Approximate values from a learned model for real and hypothetical materials (not first-principles results).

At the ML-HSE06 + SOC level, the interface of InAlSb (In fraction 0.1875) with InAsP (P fraction 0.3125), strained to InP (001) (remark: this method failed a lab check) shows an electron barrier from In0.1875Al0.8125Sb into InAs0.6875P0.3125 of -0.86 eV.
At the ML-DFT-r2SCAN level, the (0001) face of rhombohedral Ta2NS [R-3m, no. 166] shows a work function Φ of 5.26 eV.